Properties predicted by machine learning for possibly hypothetical materials (not calculations).

With ML-r2SCAN, we obtain for the (001) surface of BeHfN2 (I41/amd) (from the bulk band edges) a VBM depth below vacuum of 4.37 eV. With ML-r2SCAN+rVV10, we obtain for hexagonal CoLi6S4(11-20) (P63mc) (from the bulk band edges) a VBM depth below vacuum of 4.52 eV. Calculations on monoclinic F6SnTi(100) (C2) (from the bulk band edges) with ML-HSE06 yield a VBM depth below vacuum of 8.05 eV. Calculations on cubic HfInLiPd(110) (F-43m) (from the bulk band edges) with ML-HSE06 yield a VBM depth below vacuum of 4.07 eV. Calculations on monoclinic Fe2O14P4Si(001) (C2/c) (from the bulk band edges) with ML-r2SCAN+U yield a VBM depth below vacuum of 6.84 eV. With ML-r2SCAN+U, we obtain for the (11-20) surface of InAlVF6 (P312) (from the bulk band edges) a VBM depth below vacuum of 4.70 eV. With ML-r2SCAN+rVV10, we obtain for the (1-12) surface of Cs2KNaIn2Sb9 (P1) (from the bulk band edges) a VBM depth below vacuum of 3.97 eV. Calculations on the (0001) surface of Bi2Ra2S5 (P-3m1) (from the bulk band edges) with ML-r2SCAN+rVV10 yield a VBM depth below vacuum of 6.13 eV. With ML-HSE06, we obtain for the (101) surface of Sr2CaSeS2O9 (P-1) (from the bulk band edges) a VBM depth below vacuum of 6.97 eV. With ML-r2SCAN, we obtain for the (11-20) surface of AgInGa2O4 (P-6m2) (from the bulk band edges) a VBM depth below vacuum of 4.76 eV. Calculations on the (101) facet of orthorhombic dialuminum triselenide (Al2Se3) (Pnma) (from the bulk band edges) with ML-r2SCAN+rVV10 yield a VBM depth below vacuum of 6.39 eV. Calculations on monoclinic BS4SrY(10-2) (P21/m) (from the bulk band edges) with ML-r2SCAN yield a VBM depth below vacuum of 5.19 eV. With ML-HSE06, we obtain for trigonal Mg4O9Ta2(10-10) (P-3c1) (from the bulk band edges) a VBM depth below vacuum of 7.04 eV. With ML-HSE06, we obtain for orthorhombic GeO4Tc(041) (Cmmm) (from the bulk band edges) a VBM depth below vacuum of 7.41 eV. Calculations on monoclinic AsBa2BiMg(102) (P21/m) (from the bulk band edges) with ML-HSE06 yield a VBM depth below vacuum of 3.34 eV. With ML-HSE06, we obtain for the (010) surface of Sr4GaON3 (Pbca) (from the bulk band edges) a VBM depth below vacuum of 2.53 eV. With ML-HSE06, we obtain for tetragonal Ag2SiTe4Zn(110) (I-4) (from the bulk band edges) a VBM depth below vacuum of 5.71 eV. With ML-r2SCAN, we obtain for hexagonal LaNd2O12Ta3(0001) (P63mc) (from the bulk band edges) (remark: 4f levels left out) a VBM depth below vacuum of 5.78 eV. Calculations on hexagonal K2O3Pt(11-22) (P63/mcm) (from the bulk band edges) with ML-HSE06 yield a VBM depth below vacuum of 4.67 eV. Calculations on the (110) surface of TlCl3 (C2/m) (from the bulk band edges) with ML-HSE06 yield a VBM depth below vacuum of 9.05 eV. With ML-r2SCAN+rVV10, we obtain for the (210) facet of cubic magnesium monosulfide (MgS) (Fm-3m) (from the bulk band edges) a VBM depth below vacuum of 5.78 eV. With ML-HSE06, we obtain for orthorhombic F11K3Li2Ti2(001) (Pmma) (from the bulk band edges) a VBM depth below vacuum of 3.77 eV. With ML-r2SCAN, we obtain for the (101) surface of KSbP2S6 (P21) (from the bulk band edges) a VBM depth below vacuum of 5.99 eV. Calculations on monoclinic As4Mg3O28Sr3Ti8(100) (Pc) (from the bulk band edges) with ML-r2SCAN yield a VBM depth below vacuum of 6.08 eV. Calculations on monoclinic Cd2Cs4In3O12Sr(20-1) (Cm) (from the bulk band edges) with ML-HSE06 yield a VBM depth below vacuum of 4.90 eV. Calculations on triclinic As2KO8Zn2(001) (P-1) (from the bulk band edges) with ML-r2SCAN yield a VBM depth below vacuum of 6.53 eV. With ML-r2SCAN+rVV10, we obtain for monoclinic Li6NaO20RbSi8(110) (P2/m) (from the bulk band edges) a VBM depth below vacuum of 6.83 eV. Calculations on the (100) surface of CrO3 (Ama2) (from the bulk band edges) with ML-r2SCAN+rVV10 yield a VBM depth below vacuum of 8.79 eV. Calculations on orthorhombic CsGdMo2O8(132) (Pccm) (from the bulk band edges) with ML-r2SCAN+U yield a VBM depth below vacuum of 7.60 eV. With ML-r2SCAN+rVV10, we obtain for the (101) facet of orthorhombic dicesium zinc tetraiodide (Cs2ZnI4) (Pnma) (from the bulk band edges) a VBM depth below vacuum of 6.04 eV. With ML-r2SCAN, we obtain for rhombohedral N8Na16Nb2O(0001) (R-3) (from the bulk band edges) a VBM depth below vacuum of 2.60 eV. Calculations on tetragonal FSSm(001) (P4/nmm) (from the bulk band edges) with ML-r2SCAN (remark: 4f levels left out) yield a VBM depth below vacuum of 6.75 eV.